# Machine-learning estimates for materials that may not exist

We ran ML-r2SCAN on CaAg2 (space group P63/mmc) and found that its shear modulus of elasticity is 20 GPa.